# Machine-learning estimates for possibly hypothetical materials (not first-principles results)

When a neutral O vacancy in KBaYWO6 (F-43m) (O-rich) is calculated with ML-r2SCAN, the ΔE_f is 6.2 eV.
When a W dopant on a Cd site (W_{Cd}) in MgCd₃Te₄ (Amm2) is calculated with an ML model of the study of a defect (r2SCAN+rVV10, against HSE06's band edges, with one trapped carrier's self-interaction removed) (remark: further charges may be stable), the defect formation energy at mid-gap under the most favorable growth conditions is 3.2 eV.
We ran ML-r2SCAN on the (110) facet of MgAs₂Ge₄O₁₂ (P4/nbm) and found that its valence band maximum below the vacuum level is 6.8 eV.
When CuHf₆N₄ (R-3m) is calculated with ML-r2SCAN, the estimated band gap E_g is 0.0 eV.
We ran ML-HSE06 + spin-orbit coupling on AlGaSb (Al content 12.5%)/Zn₀.₃₇₅Cd₀.₂₅Mg₀.₃₇₅Se₀.₉₃₇₅Te₀.₀₆₂₅ on a (001) GaSb substrate (remark: this method failed a lab check) and found that its band offset VBM(Al₀.₁₂₅Ga₀.₈₇₅Sb) − VBM(Zn₀.₃₇₅Cd₀.₂₅Mg₀.₃₇₅Se₀.₉₃₇₅Te₀.₀₆₂₅) is 1.5 eV.
We ran ML-r2SCAN on La2PtCo4Si3 (P-4m2) and found that its shear modulus is 57 GPa.
When the (10-12) surface of Ti2CuO (P63/mmc) is calculated with ML-r2SCAN, the electron work function is 3.5 eV.
We ran ML-r2SCAN on the (210) facet of Y₂RuPa (Fm-3m) and found that its electron work function is 3.1 eV.
When SrCaSi(100) (Pnma) on top of magnesium iodide (0001) (P-3m1), lattice match 2 is calculated with ML-r2SCAN+rVV10 (remark: this method failed a lab check), the work of separation is 0.2 J m-2.
When BiScO3/SrHfO3 on SrZrO3(001) is calculated with an ML model of a dielectric-dependent hybrid + spin-orbit coupling (remark: this method failed a lab check), the band offset VBM(BiScO₃) − VBM(SrHfO₃) is 1.1 eV.
When S on the Cd site (S_{Cd}) in HgCd₃S₄ (Pmn2₁) is calculated with ML-r2SCAN+rVV10 with HSE06 band edges (remark: further charges may be stable), the (0/+1) charge transition level above the VBM is 0.7 eV.
When Sr2P2O7 (Imm2) is calculated with ML-r2SCAN, the hole mass is 4 mₑ.
When molybdenum disulfide (0001) (R3m)/CaSnF₆(11-20) (R-3) is calculated with ML-r2SCAN+rVV10 with HSE06 band edges, the band offset VBM(MoS₂) − VBM(CaSnF₆) is 5.6 eV.
When the (10-1) facet of La₃N₂ (C2/m) is calculated with ML-r2SCAN, the specific surface energy is 0.6 J m-2.
We ran ML-HSE06 on K₂Na₄Sn₆O₉ (I2₁3) and found that its high-frequency dielectric constant is 4.5.
We ran ML-r2SCAN with HSE06 band edges on a ScAg₄ contact on β-Ga₂O₃(010) (remark: this method failed a lab check) and found that its n-type Schottky barrier is 0.2 eV.
We ran ML-r2SCAN with hybrid band edges on amorphous Tb₀.₉Y₀.₁O₁.₅ on germanium (remark: a learned potential made the glass; this method failed a lab check; 4f levels left out) and found that its band offset CBM(Tb₀.₉Y₀.₁O₁.₅) − CBM(Ge) is 2.4 eV.
We ran ML-r2SCAN+rVV10 on amorphous Hf76Al13La11 oxynitride with 25% N (remark: a learned potential made the glass) and found that its formation energy E_f is -3.1 eV atom⁻¹.
We ran ML-HSE06 on a native O interstitial (Oᵢ) in ErInO₃ (Pnma) (remark: further charges may be stable; 4f levels left out) and found that its (0/+1) charge transition level above the VBM is 0.6 eV.
We ran ML-r2SCAN on the (011) facet of La₂₁Gd₄B₇O₄₈ (I2₁2₁2₁) and found that its specific surface energy is 1.0 J m-2.
We ran ML-HSE06 + spin-orbit coupling on GaAsSb (Sb content 43.75%)/AlAsSb (Sb content 18.75%) on a (001) InP substrate (remark: this method failed a lab check) and found that its band offset CBM(AlAs₀.₈₁₂₅Sb₀.₁₈₇₅) − CBM(GaAs₀.₅₆₂₅Sb₀.₄₃₇₅) is 0.2 eV.
We ran ML-r2SCAN on BaSb₂ (P2₁/c) and found that its bulk elastic modulus is 28 GPa.
We ran ML-r2SCAN+rVV10 on La₂SiAt₂ (P-3m1) and found that its electron effective mass m* is 0.4 mₑ.
When ScRh₃(110) (Pm-3m) on top of tetracalcium trialuminate (100) (I-43m) is calculated with ML-r2SCAN+rVV10 (remark: this method failed a lab check), the work of separation is 1.5 J m-2.